Approximate values from a learned model for materials that may not exist (not first-principles results).

Calculations on α-BeSO₄ with ML-r²SCAN+rVV10, quasi-harmonic to first order yield a mean linear thermal expansion at 300 K by r2SCAN of 12.3 10⁻⁶/K.
Calculations on K₆TeSO (P6̄2m, no. 189) with ML-r²SCAN+rVV10 (remark: without LO-TO splitting) yield a highest zone-center phonon of 307 cm⁻¹.
Calculations on a hexagonal SrIn₂P₂ (0001)/cubic Ge (111) heterostructure, fit 2 with ML-r²SCAN+rVV10 with HSE06 band edges yield a valence offset (film less substrate) of -0.16 eV.
With ML-HSE06, we obtain for Ca₇Bi₂SiO₆ (Cmcm, no. 63) a predicted band gap of 1.92 eV.
Calculations on a vacant H site in C₄H₆GaTe₃ (I4̄2d, no. 122) with ML-r²SCAN+rVV10 with HSE06 band edges (remark: further charges may be stable) yield a transition level above valence band (0/-1) of 1.42 eV.
With ML-HSE06 with spin–orbit coupling, we obtain for an Al₀.₃₇₅Ga₀.₆₂₅As₀.₀₆₂₅Sb₀.₉₃₇₅/MgS₁₋ₓSeₓ (x = 0.8125) heterostructure on a (001) GaAs substrate (remark: this method failed a lab check) a hole barrier from the first layer into the second of 2.54 eV.
Calculations on Pt₃Sn (111) deposited on YAlO₃ (001) (orthorhombic perovskite structure) with ML-r²SCAN+rVV10 (remark: this method failed a lab check) yield a work of separation of 1.32 J/m².
Calculations on a SrₓCa₁₋ₓZrO₃ (x = 0.5)/BaₓSr₁₋ₓTiO₃ (x = 0.5) heterostructure on a (001) LaScO₃ substrate with an ML model of a dielectric-dependent hybrid with spin–orbit coupling (remark: this method failed a lab check) yield an electron barrier from the first layer into the second of -1.91 eV.
With ML-r2SCAN, we obtain for a W₃Os electrode on a-HfO₂, interfacial oxygen 4.5 nm⁻² (remark: a learned potential made the glass; this method failed a lab check) an effective work function of 4.40 eV.
Calculations on SrSc₂SiO₆ (Pnma, no. 62) with ML-r2SCAN yield a formation energy of -3.53 eV per atom.
Calculations on Ir25O30SeS19 (I4) with ML-HSE06 yield a predicted band gap of 0.27 eV.
Calculations on melt-quenched amorphous Al–Ba–O (31.9 at.% Al, 10.1 at.% Ba and 58 at.% O) with ML-r²SCAN+rVV10 (remark: a learned potential made the glass) yield a density of 3.72 g/cm³.
With ML-HSE06, we obtain for Ta₂Pd₃Se (P6̄m2, no. 187) a predicted band gap of 0.00 eV.
With ML-r²SCAN+rVV10, we obtain for Fm-3m NaBr(110) on P4/nmm NdSF(001) (remark: this method failed a lab check) a work of separation of 0.53 J/m².
Calculations on the PtTe/ZrNCl monolayer contact with ML-r²SCAN+rVV10 yield a unrelaxed work of separation of 0.23 J/m².
With ML-r²SCAN+rVV10, we obtain for amorphous P79B21 oxynitride with 26% N (remark: a learned potential made the glass) a formation energy of -1.95 eV/atom.
Calculations on a cubic SrSe (100)/tetragonal SnO₂ (110) heterostructure, fit 4 with ML-r²SCAN+rVV10 with HSE06 band edges yield a valence offset (film less substrate) of 2.57 eV.
Calculations on a Th dopant on a Hf site in HfS₂ (P6₃/mmc, no. 194) (at the allowed chemical potentials that minimize its formation energy) with ML-r²SCAN+rVV10 with HSE06 band edges (remark: further charges may be stable) yield a formation energy with Fermi level in mid gap of 0.93 eV.
Calculations on (Nb,Ta)Ox-inserted amorphous SiO₂/HfO₂ at a cation dose of 10.9×10¹⁴ cm⁻² (50% Nb, 50% Ta) with ML-r2SCAN (remark: a learned potential made the glass; this method failed a lab check; the HfO2 is largely crystalline) yield a threshold shift of -0.224 V.
Calculations on HfNiFeSi2 (C2/m) with ML-r2SCAN yield a bulk modulus of 182 GPa.
With ML-r²SCAN+U, we obtain for a ZnNiMn₃O₈(011̄2) slab (R3̄m, no. 166) (from the bulk band edges) an ionization energy of 7.06 eV.
With ML-r2SCAN, we obtain for La₄Mg₃Al₆Fe₄AgPt₂ (P4/mmm, no. 123) a plasma frequency of 2.16 eV.
Calculations on Hg3Al2Se6 (C2) (at 300 K) with ML-r2SCAN yield an isotopically pure lattice thermal conductivity of 0.58 W/(m K).
With ML-HSE06, we obtain for PtZr2Se6 (P-31m) an electronic permittivity of 11.0.
With ML-r2SCAN, we obtain for a neutral vacant O site in TeNb₃O₆ (R3̄, no. 148) (oxygen-rich environment) a formation energy of 4.92 eV.
Calculations on melt-quenched amorphous Si–La–Sc–O–N (23.3 at.% Si, 7.6 at.% La, 7.3 at.% Sc, 47.6 at.% O and 14.2 at.% N) with ML-HSE06 (remark: a learned potential made the glass) yield a predicted gap with tail states of 4.52 eV.
Calculations on a monoclinic Zn₃Mo₂O₉ (001)/tetragonal MnF₂ (101) heterostructure with ML-r²SCAN+rVV10 with HSE06 band edges yield a valence offset (film less substrate) of -0.68 eV.
Calculations on Np₇Fe₃Ni₂Bi₃O₂₅ (P3̄m1, no. 164) with ML-r²SCAN+U yield a hole mass of 18.0 m_e.
Calculations on Al migration by the vacancy mechanism in Al8As7P (F-43m) (charge: 3, path: the easiest) with ML-r²SCAN+rVV10 on a learned potential's paths yield a migration barrier of 1.92 eV.
Calculations on ZrScMn6SiGe (P21/m) with ML-r2SCAN yield a phonon-limited resistivity at 300 K of 139 μΩ cm.
Calculations on melt-quenched amorphous In–Si–Mg–O (18 at.% In, 12.9 at.% Si, 8.2 at.% Mg and 60.9 at.% O) with ML-r2SCAN (remark: a learned potential made the glass) yield a static dielectric constant of 10.6.
With ML-r²SCAN+rVV10, we obtain for melt-quenched amorphous Lu–La–Al–O–N (21.8 at.% Lu, 12.4 at.% La, 7 at.% Al, 52.9 at.% O and 5.9 at.% N) (remark: a learned potential made the glass) a formation energy of -3.41 eV/atom.